Estimates for ideal, clean interfaces

- V3Ge(110) on top of PdCoO2(0001): surrogate r²SCAN+rVV10 work of separation (WoS) 5.66 J m-2
- Mg3P2O8(011) on top of HfO2(011) [Pbca]: surrogate r²SCAN+rVV10 work of separation (WoS) 1.58 J m-2